Surrogate-model predictions for possibly hypothetical materials (not calculations):

Within ML-r2SCAN, Cu8AsS8 (P-3m1) is found to have an elastic constant (C13) of 57 GPa. Sr2Pt3Ga (Cm) was studied in ML-r2SCAN, where its elastic constant (C13) equals 66 GPa.